At the ML-DFT-r2SCAN level, SnCrY₂C [P4/mmm] shows an imaginary part of the interband dielectric function at 1 eV of 22.6.